Estimated by a model fitted to DFT

With ML-HSE06 hybrid DFT, we obtain for a Pd–Na defect pair (Pd_Si–Na_i) in 4H-silicon carbide a binding energy (positive if they attract) (Fermi level at the conduction band's bottom) of 1.37 eV. With ML-predicted HSE06 hybrid DFT, we obtain for a Cu–In defect pair (Cu_Ge–In_Ge) in α-quartz germanium dioxide (space group P3121, No. 152) a binding energy (positive if they attract) (Cu_Ge(0) + In_Ge(0) → Cu_Ge–In_Ge(0)) of 1.23 eV. With estimated HSE06 hybrid DFT, we obtain for a Li–Mn defect pair (Li_i–Mn_i) in diamond cubic silicon (space group Fd-3m, No. 227) a binding energy (positive if they attract) (Li_i(+1) + Mn_i(0) + e⁻ → Li_i–Mn_i(0)) of 0.49 eV. With ML-HSE06 hybrid DFT, we obtain for Ba on Ga's site next to interstitial Ga in wurtzite GaN (space group P63mc) a binding energy (positive if they attract) (between neutral defects) of 3.32 eV.